Neural-network predictions for known or invented materials (not calculations)

At the ML-r²SCAN with HSE06's shift level, glassy hafnium boron tungsten oxide (Hf$_{0.58}$B$_{0.26}$W$_{0.16}$O$_{2.03}$) (remark: a learned potential made the glass; this method failed a lab check) shows a predicted Tauc gap of 4.30 eV.
At the ML-HSEsol level, B16SnGe7Te32 (space group I-4) shows a predicted bandgap energy of 0.70 eV.
According to ML-DFT-r2SCAN, the amorphous Al$_{2}$O$_{3}$/crystalline AgIr interface (remark: a learned potential made the glass) has a rigid work of separation of 0.96 J/m^2.
According to ML-r²SCAN+rVV10, the (113) surface plane of Ca$_{3}$ScPS$_{3}$ (space group P4/mmm, tetragonal) has a surface energy of 0.73 J/m^2.
According to ML-DFT-r2SCAN, glassy Ge-Se-As (34 at.% Se and 31 at.% As, balance Ge) (remark: a learned potential made the glass) has a low-frequency dielectric constant of 16.6.
At the ML-r²SCAN+rVV10 level, Sr$_{2}$CaMgAs$_{2}$ (space group Cm, monoclinic) shows a plasma frequency ω$_{p}$ of 0.70 eV.
According to ML-DFT-r2SCAN, the (10$\bar{1}$4) surface plane of Au$_{5}$Sn$_{4}$Al (space group R$\bar{3}$m, rhombohedral) has a WF of 4.46 eV.
At the ML-r²SCAN with HSE06 band edges level, an Al vacancy defect in Ag$_{2}$Al$_{2}$TeS$_{3}$ (space group C2, monoclinic) (remark: further charges may be stable) shows a trap level E$_{t}$ − E$_{v}$ (+/0) of 0.84 eV.